Estimates for ideal, clean interfaces

estimated r2SCAN+rVV10 run on NiSi(001) on top of Pt2Si(112) finished: W_sep = 2.9 J/m²
estimated r2SCAN+rVV10 run on body-centered cubic W(110) on top of YSe(100) finished: W_sep = 1.9 J/m²
estimated r2SCAN+rVV10 run on I4/mcm V5Si3(110) on Fm-3m PbTe(100) (remark: this method failed a lab check: work of separation) finished: W_sep = 2 J/m²
estimated r2SCAN+rVV10 run on Ca3VN3(001) on top of AgGaS2(101) finished: W_sep = 1.4 J/m²